Estimated by a model fitted to DFT

At the estimated r2SCAN+rVV10 level, In(101) [I4/mmm]/Ba5Nb4O15(0001) [P-3m1] (remark: this method failed a lab check: work of separation) shows a work of separation of 0.48 J/m².
According to estimated r2SCAN+rVV10, P63/mmc Zr3Al3C5(0001) on Pm-3m LaZn(111) has a work of separation of 2.36 J/m².
According to estimated r2SCAN+rVV10, Bi4Se3(0001) [R-3m]/Si(111) [Fd-3m] (remark: this method failed a lab check: work of separation) has a work of separation of 1.58 J/m².
At the estimated r2SCAN+rVV10 level, P4/nmm NdOCl(001) on Fm-3m NaCl(100) shows a work of separation of 0.47 J/m².
According to estimated r2SCAN+rVV10, PrOI(001) [P4/nmm]/RuS2(100) [Pa-3] has a work of separation of 0.49 J/m².
According to estimated r2SCAN+rVV10, TbMg(111) [Pm-3m]/YScO3(110) [Pnma] (remark: this method failed a lab check: work of separation) has a work of separation of 2 J/m².
According to estimated r2SCAN+rVV10, V(110)/SnO2-ended BaSnO3(001) (cubic perovskite structure) (remark: this method failed a lab check: a work of adhesion's change between two substrates) has a work of separation of 4.26 J/m².
According to estimated r2SCAN+rVV10, P63/mmc Ti2InN(0001) on P63/mmc NiSb(10-11) has a work of separation of 3.68 J/m².
According to estimated r2SCAN+rVV10, Ni2B(211) [I4/mcm]/NdZn(100) [Pm-3m] has a work of separation of 3.47 J/m².
At the estimated r2SCAN+rVV10 level, Ru(10-11) [P6_3/mmc]/InBi(001) [P4/nmm] shows a work of separation of 2.51 J/m².
At the estimated r2SCAN+rVV10 level, Pm-3m RuAl(110) on Pm-3n Nb3Sn(110) shows a work of separation of 4.69 J/m².
At the estimated r2SCAN+rVV10 level, R-3m KErS2(10-11) on P-3m1 SrMg2As2(0001) shows a work of separation of 0.52 J/m².
According to estimated r2SCAN+rVV10, Bi2MgO6(101) [P4_2/mnm]/ZrO2(100) [P4_2/nmc] has a work of separation of 2 J/m².
At the estimated r2SCAN+rVV10 level, CuAlO2(01-12) [R-3m]/LaLuO3(001) [Pnma] shows a work of separation of 1.68 J/m².
According to estimated r2SCAN+rVV10, YSi2(001) [I4_1/amd]/SrSnO3(010) [Pnma] (remark: this method failed a lab check: work of separation) has a work of separation of 2.13 J/m².
At the estimated r2SCAN+rVV10 level, RuO2(100) [P4_2/mnm]/Dy2O3(110) [Ia-3] (remark: this method failed a lab check: work of separation) shows a work of separation of 1.54 J/m².
At the estimated r2SCAN+rVV10 level, PtSn2(110) [Fm-3m]/SnO(001) [P4/nmm] (remark: this method failed a lab check: work of separation) shows a work of separation of 0.45 J/m².
At the estimated r2SCAN+rVV10 level, V3B4(112) [Immm]/Mn2Au(110) [I4/mmm] shows a work of separation of 3.38 J/m².
At the estimated r2SCAN+rVV10 level, LiPb(10-11) [R-3m]/In(001) [I4/mmm] shows a work of separation of 0.97 J/m².
At the estimated r2SCAN+rVV10 level, Sr(111)/Si-ended W5Si3(110) (W5Si3 structure) (remark: this method has passed no lab check, and failed one on pairs that react) shows a work of separation of 1.85 J/m².
According to estimated r2SCAN+rVV10, Pnma NiSi(001) on C2 Ni5Ge3(110) has a work of separation of 3.55 J/m².
According to estimated r2SCAN+rVV10, MnIr(110) [P4/mmm]/V3B2(100) [P4/mbm] has a work of separation of 5.2 J/m².
According to estimated r2SCAN+rVV10, Mo5Si3(110) [I4/mcm]/Zr(0001) [P6_3/mmc] has a work of separation of 4.1 J/m².
According to estimated r2SCAN+rVV10, Ag(111) [Fm-3m]/InTe(111) [Fm-3m] has a work of separation of 1.3 J/m².
At the estimated r2SCAN+rVV10 level, HoN(100) [Fm-3m]/ZrO2(11-1) [P2_1/c] shows a work of separation of 1.34 J/m².
At the estimated r2SCAN+rVV10 level, SrN6(001) [Fddd]/InPS4(100) [I-4] shows a work of separation of 0.22 J/m².
At the estimated r2SCAN+rVV10 level, Im-3m Na(110) on R-3c AlF3(10-14) (remark: this method failed a lab check: work of separation) shows a work of separation of 0.92 J/m².
At the estimated r2SCAN+rVV10 level, CoSi(110) [P2_13]/Mg(10-10) [P6_3/mmc] shows a work of separation of 1.93 J/m².
According to estimated r2SCAN+rVV10, Pb(001)/CaO(110) (rock salt structure) (remark: this method failed a lab check: a work of adhesion's change between two substrates) has a work of separation of 0.9 J/m².
At the estimated r2SCAN+rVV10 level, InGaP2(001) [P-4m2] [zincblende (100)]/LaOS(201) [Cmce] shows a work of separation of 0.89 J/m².
According to estimated r2SCAN+rVV10, WC(11-20) [P-6m2]/Pd(110) [Fm-3m] has a work of separation of 4.68 J/m².
At the estimated r2SCAN+rVV10 level, ZrSiSe(001) [P4/nmm]/ZnTiO3(0001) [R-3] (remark: this method failed a lab check: work of separation) shows a work of separation of 0.46 J/m².